Learned estimates of DFT results for real and hypothetical materials:

| Compound | Symmetry | Functional | ħω_p [eV] |
|---|---|---|---|
| Y2Fe5GeSi2 | P63mc | ML-DFT-r2SCAN | 1.7 |
| La3SiSb | Pnma | ML-r2SCAN+rVV10 | 1.4 |
| FeRh | P21 | ML-DFT-r2SCAN | 3.4 |
| BaLaInZr | P4mm | ML-DFT-r2SCAN | 2.7 |